## Mg4ZnGa3 (P4/mmm)
ML-r²SCAN results
estimated energy gap: 0.00 eV

## ruthenium in titanium at 400 K
ML-r²SCAN results
free energy of solute segregation to grain boundaries: -0.53 eV

## Li4GeO4 (Cmcm, #63), point defect Ru_Li
ML-HSE results
remark: further charges may be stable
charge-state transition level (0/1+) referenced to the VBM: 4.05 eV

## lithium(110) on potassium tantalate (110)
ML-r²SCAN+rVV10 with HSE06 band edges results
Schottky barrier height for electrons: -0.58 eV